Properties predicted by machine learning for real and hypothetical materials

[an ML model of the study of adsorption in HSE06 (starting from r²SCAN's structures)] Co₂AlMn₂Si₃(010) slab (Cmcm, #63): E_ads of CO (HSE06) = -1.60 eV
[ML-RPBE] La2RuIr5 (P-3m1), (0001) surface: adsorption energy of atomic oxygen at the GGA-RPBE level = -0.41 eV
[an ML model of the study of adsorption in HSE06+D4 (starting from r²SCAN's structures)] Sc5Mo2Zn2N6 (R-3m), (0001) surface: E_ads(H) from HSE06+D4 = -0.44 eV
[an ML model of the study of adsorption in HSE06+D4 (starting from r²SCAN's structures)] Sc₂CuO₄(100) slab (P2₁2₁2₁, #19): E_ads(H) from HSE06+D4 = -1.29 eV
[ML-RPBE] MnCa₅Se₁₃(101̄0) slab (P3₁21, #152): adsorption energy of atomic sulfur at the GGA-RPBE level = 0.03 eV
[ML-RPBE] Mo₂Zr₅Fe₂N₆(0001) slab (R3m, #160): adsorption energy of atomic hydrogen at the GGA-RPBE level = -0.40 eV
[ML-r2SCAN] Hf₂MnSi₃(130) slab (Imm2, #44): r²SCAN ΔE_ads(H) = -0.74 eV
[ML-r2SCAN] MnFeHf3N5 (C2/m), (100) surface: r²SCAN ΔE_ads(S) = -1.39 eV